1. NdF3Si2 [C2/m]: ML-r²SCAN shear elastic modulus 28.0 GPa
2. Ca6Ga2Sb2As4Ru7 [R-3m]: ML-r²SCAN+rVV10 shear elastic modulus 51 GPa